Sr(OH)$_2$ (2L) by ML-r2SCAN+rVV10 (remark: this method failed a lab check) => interlayer separation energy 0.48 J/m2
MoNBr$_3$ (2L) by ML-r2SCAN+rVV10 (remark: this method failed a lab check) => interlayer separation energy 0.18 J/m2